Provenance: each value below was estimated by a machine-learned model emulating the named method, and none was calculated or measured. Some random noise has been added.

Checked the ML-r2SCAN+rVV10 interfacial work of separation (both surfaces relaxed, impurity retained by the one that binds it more strongly) for Cu (111) bonded to La2SiO5 (100) with 0.28 ML of manganese in between (remark: this method failed a lab check: a work of adhesion's change between two substrates) and got 1.6 J m-2.
The table lists the ML-HSE06 binding energy (positive if they attract) (between neutral defects) for P on Al's site next to interstitial Hf in rhombohedral LaAlO3 (R-3c) as about 1.98 eV.
Property: relaxed separation work (lower of the values for leaving the impurity on the film or on the substrate); system: the Au (111)/Mo-terminated MoB2 (0001) interface with oxygen at a coverage of 0.86 ML (remark: this method has passed no lab check, and failed one on pairs that react); ML-r2SCAN+rVV10 value: 0.6 J m-2.
The entry for interstitial palladium located at the Si (100)/Mo3Ge boundary (remark: an idealized interface) records the ML-r2SCAN dopant segregation energy as -1.9 eV.
The ML-r2SCAN prediction for the work of separation (relaxed, with the impurity staying on whichever surface gives the lower energy) of Ti (0001) bonded to ScN (001) with nitrogen at an areal density of 4.0 nm^-2 in between (remark: not checked against measurements) is 3.0 J m-2.
Within ML-r2SCAN+rVV10, the relaxed separation work (lower of the values for leaving the impurity on the film or on the substrate) for Li-terminated LiAlO2 (101) coated with Pt (001), with 1/3 ML of silicon at the boundary (remark: this method failed a lab check: a work of adhesion's change between two substrates) comes to 1.7 J m-2.
ML-r2SCAN | cobalt at an interstitial site at an interface site in the HfGe2 (C49)/Si (110) stack (remark: an idealized interface) | segregation energy per dopant atom | -2.1 eV
